# Learned estimates of DFT results for materials that may not exist

| Compound | Space group | System | Theory | Remark | Ionisation energy [eV] |
|---|---|---|---|---|---|
| NaAuS | Cmce | (010)-oriented surface | ML-r²SCAN+rVV10 | - | 4.58 |
| Pt3P2S8 | P-3m1 | (0001)-oriented surface | ML-r²SCAN+rVV10 | - | 6.44 |
| potassium molybdate(VI) (K2MoO4) | Pnma | (110)-oriented surface | ML-r²SCAN | - | 6.57 |
| Mg(CH5N3)6(ScH4)2 | R-3 | (10-11)-oriented surface | ML-r²SCAN+rVV10 | - | 5.25 |
| Cs2HfO3 | Cmce | (201)-oriented surface | ML-r²SCAN | - | 3.81 |
| Ga2OF4 | P-1 | (011)-oriented surface | ML-r²SCAN | - | 9.44 |
| Na8Bi2Te | Immm | (011) surface | ML-r²SCAN+rVV10 | - | 2.86 |
| TlMo(AsO4)3 | R-3 | (11-20) surface | ML-r²SCAN | - | 8.48 |
| hafnium oxide sulfate (HfO(SO4)) | P4/n | (101)-oriented surface | ML-r²SCAN+U+rVV10 | - | 8.48 |
| BaLa2SrO5 | Pna21 | (210)-oriented surface | ML-r²SCAN | - | 4.01 |
| Na2Tc2I2O4F11 | Pnma | (012) surface | ML-r²SCAN+rVV10 | - | 6.61 |
| LiAgGa2Se4 | I-4 | (110)-oriented surface | ML-r²SCAN | - | 6.00 |
| Na2CdGeS4 | Pna21 | (100) surface | ML-r²SCAN+rVV10 | - | 5.71 |
| AsO(NO3)3 | P21/c | (100)-oriented surface | ML-r²SCAN+rVV10 | - | 8.43 |
| Zn3Sc2O6 | I4/mmm | (101) surface | ML-r²SCAN | - | 5.71 |
| ordered Ba0.5Ca0.5S | R-3m | (10-14)-oriented surface | ML-r²SCAN | - | 4.56 |
| Tm2ZrO5 | P1 | (11-1) surface | ML-r²SCAN+rVV10 | 4f levels left out | 6.04 |
| AgHgVSe4 | P-3c1 | (12-32)-oriented surface | ML-r²SCAN | - | 5.51 |
| LiNiAsO4 | Imma | (013)-oriented surface | ML-r²SCAN | - | 5.94 |
| Tl2KScF6 | Fm-3m | (110)-oriented surface | ML-r²SCAN | - | 7.00 |
| ordered Mg0.8Cd0.2Se | P1 | (001)-oriented surface | ML-r²SCAN | - | 6.47 |
| Mg2ZrPt | F-43m | (100)-oriented surface | ML-r²SCAN | - | 3.32 |
| Ba2Zn2Mg2S5 | C2/m | (001)-oriented surface | ML-r²SCAN | - | 4.05 |
| HgZnAsI | Pmma | (001)-oriented surface | ML-r²SCAN+rVV10 | - | 5.64 |
| KTlHg2F8 | P2/m | (131)-oriented surface | ML-r²SCAN | - | 7.99 |
| rhombohedral holmium oxyfluoride | - | (0001)-oriented surface | ML-r²SCAN | 4f levels left out | 6.81 |
| LiMgSI | Pmma | (001) surface | ML-r²SCAN+rVV10 | - | 6.44 |
| CuGeF6 | R-3 | (01-12)-oriented surface | ML-r²SCAN | - | 8.72 |
| Na3RhF6 | Fm-3m | (111)-oriented surface | ML-r²SCAN+rVV10 | - | 4.96 |
| KNa6Sr6Al3Ge8O30 | P21/c | (012)-oriented surface | ML-r²SCAN | - | 5.25 |
| In8SbP7 | F-43m | (310) surface | ML-r²SCAN+rVV10 | - | 5.05 |
| Bi2TeSe2 | R-3m | (01-18) surface | ML-r²SCAN | - | 5.32 |